Calculated results with some random noise added

formula; symmetry; system; theory; remark; result
wurtzite GaN; P63mc; P on N's site next to a vacancy of N; approximate HSE06 hybrid DFT; -; binding energy (positive if they attract) (P_N(0) + v_N(0) → P_N–v_N(0)) 0.4 eV
m-HfO2; -; complex of a copper interstitial and a barium dopant on a hafnium site; approximate HSE06 hybrid DFT; the host may rearrange around Ba_Hf(0); binding energy (positive if they attract) (between neutral defects) 5.02 eV
corundum (Al2O3); -; complex of an yttrium dopant on an aluminum site and a nitrogen dopant on an oxygen site; approximate HSE06 hybrid DFT; "N_O–Y_Al(+4) may not be converged; the host may rearrange around N_O–Y_Al(+3); the host may rearrange around N_O–Y_Al(+4)"; transition level above valence band (+4/+3) 0.29 eV
4H-SiC; -; complex of a hydrogen interstitial and a boron dopant on a carbon site; approximate HSE06 hybrid DFT; -; binding energy (positive if they attract) (Fermi level at mid-gap) 1.98 eV
Hf1 O4 Zr1; No. 7; complex of a silicon dopant on a hafnium site and a magnesium dopant on a hafnium site, an ordered alloy; approximate HSE06 hybrid DFT; "the host may rearrange around Mg_Hf–Si_Hf(0); the host may rearrange around Mg_Hf(0)"; binding energy (positive if they attract) (between neutral defects) 1.79 eV
α-quartz SiO2; P3221; Ge on Si's site next to a vacancy of O; approximate HSE06 hybrid DFT; Ge_Si–v_O(+2) may not be converged; binding energy (positive if they attract) (Ge_Si(0) + v_O(+2) → Ge_Si–v_O(+2)) 0.29 eV
monoclinic ZrO2; -; complex of a magnesium dopant on a zirconium site and a germanium dopant on a zirconium site; approximate HSE06 hybrid DFT; -; binding energy (positive if they attract) (Fermi level at the conduction band's bottom) -0.62 eV
beta-Ga2O3; -; complex of a vacant oxygen site and a lithium dopant on a gallium site; approximate HSE06 hybrid DFT; -; transition level above valence band (+2/+1) 0.44 eV
wurtzite AlN; No. 186; complex of a titanium dopant on an aluminum site and a carbon dopant on a nitrogen site; approximate HSE06 hybrid DFT; -; transition level above valence band (0/-1) 4.84 eV
Si-I; -; complex of platinum on a lattice site and bismuth on a lattice site; approximate HSE06 hybrid DFT; -; binding energy (positive if they attract) (Bi_Si(+1) + Pt_Si(0) → Bi_Si–Pt_Si(+1)) -0.06 eV
InGaZnO4; P2/m; Sn on Ga's site next to interstitial F, an ordered alloy; approximate HSE06 hybrid DFT; F_i can rearrange into a lower defect; binding energy (positive if they attract) (Sn_Ga(+1) + F_i(0) → Sn_Ga–F_i(+1)) 0.95 eV
bixbyite In2O3; Ia-3; Al on In's site next to N on O's site; approximate HSE06 hybrid DFT; -; transition level below conduction band (0/-1) 0.41 eV
C-type Y2O3; -; complex of a nitrogen dopant on an oxygen site and a nitrogen dopant on an oxygen site; approximate HSE06 hybrid DFT; "N_O–N_O(+4) may not be converged; the host may rearrange around N_O–N_O(+4)"; transition level above valence band (+4/+3) 0.44 eV